Calculated results with some random noise added

{"compound": "HfO2", "space_group": "Pca21", "system": "F on O's site next to Mg on Hf's site", "method": "approximate HSE", "remark": "the host may rearrange around F_O–Mg_Hf(+1)", "E_CBM - E(+/-) [eV]": 4.81}